Calculated results with some random noise added

With approximate hybrid DFT (HSE06), we obtain for the point defect Ti_Si in 4H-SiC a (1−/0) acceptor level above the valence band of 2.47 eV.

With approximate hybrid DFT (HSE06), we obtain for the (V_Hf + H_i) complex in ferroelectric orthorhombic HfO2 (remark: the host may rearrange around v_Hf–H_i(0)) a (1−/0) acceptor level above the valence band of 1.86 eV.

With approximate hybrid DFT (HSE06), we obtain for the (Ca_Al + V_O) complex in α-Al2O3 (remark: at or just beyond a band edge in HSE06) a (2−/1−) double acceptor level above the valence band of 8.17 eV.